Estimates for ideal, clean interfaces

Formula & Method & Remark & Result \\
\hline
Nb2AlC(0001) [P6_3/mmc]/Nb3Pt(110) [Pm-3n] & ML-predicted r²SCAN+rVV10 & - & work of separation (WoS) 5.08 J m⁻² \\
HfMo2(111) [Fd-3m]/YRh2(111) [Fd-3m] & ML-predicted r²SCAN+rVV10 & - & work of separation (WoS) 5.67 J m⁻² \\
NiSb(10-10) [P6_3/mmc]/MoO2(100) [P4_2/mnm] & ML-predicted r²SCAN+rVV10 & - & work of separation (WoS) 0.37 J m⁻² \\
Fm-3m HoS(100) on Pm-3m TlCl(100) & ML-predicted r²SCAN+rVV10 & this method failed a lab check: work of separation & work of separation (WoS) 0.54 J m⁻² \\
P-1 HfZrO4(001) [baddeleyite (001)] on Fm-3m Rb2TeCl6(100) & ML-predicted r²SCAN+rVV10 & - & work of separation (WoS) 0.38 J m⁻² \\
I41/amd CaCrO4(100) on P-3m1 SnS2(0001) & ML-predicted r²SCAN+rVV10 & - & work of separation (WoS) 0.27 J m⁻² \\
TaP(101) [I4_1md]/BaH2(001) [Pnma] & ML-predicted r²SCAN+rVV10 & this method failed a lab check: work of separation & work of separation (WoS) 1.03 J m⁻² \\
BaHCl(001) [P4/nmm]/CdSe(110) [F-43m] & ML-predicted r²SCAN+rVV10 & - & work of separation (WoS) 0.26 J m⁻² \\
P-3m1 Co2AlSi2(0001) on Ccce AuSn4(001) & ML-predicted r²SCAN+rVV10 & - & work of separation (WoS) 1.69 J m⁻² \\
Fm-3m ErSb(100) on Fd-3m LiZn(100) & ML-predicted r²SCAN+rVV10 & - & work of separation (WoS) 1.57 J m⁻² \\
LaH2(110) [Fm-3m]/W(110) [Im-3m] & ML-predicted r²SCAN+rVV10 & - & work of separation (WoS) 1.89 J m⁻² \\
V(110) on SrF2(110) (fluorite structure) & ML-predicted r²SCAN+rVV10 & this method failed a lab check: a work of adhesion's change between two substrates & interfacial cleavage energy 0.84 J m⁻² \\